C13H19NO4S (space group P21) / ML-HSE06 hybrid DFT / predicted band gap: 5.31 eV
BaSiGeO<sub>5</sub> (space group C2/c) / ML-HSE06 hybrid DFT / predicted band gap: 5.04 eV